Read every value below as a machine-learned estimate of what the stated method would give, not as a calculation or measurement. Some random noise has been added.

The estimated r²SCAN functional places the dopant segregation energy for the Be_Si substitutional defect at the GdSi (FeB type)/SiGe(001) interface (remark: an idealized interface) at -1.9 eV.
[estimated r²SCAN] The work of separation for an interface holding 3.0e14 fluorine atoms per square centimetre between Sb(0001) and Si-terminated CoSi(111) (remark: not checked against measurements) is 0.9 J/m^2.
For a nearest-neighbor Nb<sub>i</sub>–P<sub>Ge</sub> pair in diamond-cubic germanium (Fd-3m, #227), the complex binding energy (positive if bound) for neutral defects expected from estimated HSE is 0.8 eV.
Next is an extra tantalum atom between lattice sites at an interface site in the a-La0.9Ga0.1O1.5/SiGe(001) stack (remark: an idealized interface; a learned potential made the glass), where estimated r²SCAN puts the best-site segregation energy at about -3.0 eV.
[estimated r²SCAN] The interfacial work of separation (both surfaces relaxed, impurity retained by the one that binds it more strongly) for the interface between TiN(001) and NiSi2(110) containing 8.6 atoms of boron per square nanometre (remark: not checked against measurements) is 1.8 J/m^2.
For the dopant segregation energy (best interface site relative to the semiconductor interior, negative if the interface is preferred) of the Co_i defect at an interface site in the HfGe2/Si(001) stack (remark: an idealized interface), estimated r²SCAN yields -1.7 eV.
